| crystal | functional | remark | ΔVT [V] |
|---|---|---|---|
| (Ce,Tl)Ox-inserted amorphous SiO2/HfO2 (inserted cations: 50% Ce, 50% Tl) | ML-r2SCAN | a learned potential made the glass; this method failed a lab check; the HfO2 is largely crystalline | -0.68 |